Estimates, from a fitted model

Each compound, then its ML-estimated bulk modulus K [GPa]
MnLi$_{6}$O$_{4}$: 87
Mn2CuPt2: 158
LiSi$_{2}$RhO$_{6}$: 118
RuSmO$_{3}$: 182
Sn$_{2}$Mg$_{2}$Na$_{6}$Se$_{9}$: 27.0
LaGaSe3 (Pnma): 60
CIr$_{2}$: 325
Pd$_{6}$S: 169
B$_{2}$Sb$_{2}$RuO$_{10}$: 78
Ta2Nb2SbN3: 226
Ti$_{3}$Si$_{0.2}$Ge$_{0.8}$C$_{2}$: 182
CsAsS$_{2}$: 12.9
TaO$_{2}$Br: 62
FeI: 22.4
LaSrSi$_{4}$N$_{7}$: 168
NaHf2ZnF11: 51
Ru$_{0.91}$W$_{0.09}$C$_{2}$: 311
Pt$_{2}$IrTa$_{3}$Zr: 261
GeNF: 65
PdErSi: 125
YbEu$_{4}$Sb$_{3}$O$_{5}$: 57
Ti2SiAl: 121
Ni$_{3}$YbSbO$_{3}$: 142
B$_{3}$Al: 166
Mn$_{2}$Pr: 61
Co$_{2}$La$_{3}$O$_{7}$: 137
ScO$_{2}$: 197
La$_{7}$C$_{2}$NBr$_{12}$: 37.4
B$_{12}$Te: 150
Mn$_{2}$O: 117
Ta$_{2}$CN: 356
Ca0.19La0.81MnO3: 150